monoclinic Nb$_2$TeSe$_3$I$_4$ (space group Pc) was studied in ML-r²SCAN+rVV10 shifted to the HSE06 gap, where its absorption coefficient at 589 nm from direct transitions equals 4 per μm.
GaMoO4Cl (space group C2/m) was studied in ML-r²SCAN, where its elastic stiffness C13 equals 35 GPa.
Within ML-r²SCAN, triclinic strontium molybdenum oxide SrMo$_2$O$_6$ (space group P$\bar{1}$) is found to have a magnetization of 0.00 T.
Ag4SeO5 (space group C2/c) was studied in ML-r²SCAN shifted to the HSE06 gap, where its maximum theoretical PV efficiency for a 0.5-micrometer-thick absorber (direct absorption only) equals 23 %.
orthorhombic Y$_4$PSe$_3$ (space group Cmmm) was studied in ML-r²SCAN, where its reflectance at 450 nm equals 11 %.
ScP3Se6 (space group P21/m) was studied in ML-r²SCAN+rVV10, where its atomization energy per atom equals 3.6 eV/atom.
rhombohedral barium calcium indium oxide Ba$_2$CaInO$_6$ (space group R$\bar{3}$m) was studied in ML-r²SCAN, where its ΔE$_f$ with SOC equals -2.3 eV/atom.
Within ML-r²SCAN, orthorhombic zirconium platinum silicide Zr$_2$PtSi$_4$ (space group Cmcm) is found to have a modulus of elasticity of 224 GPa.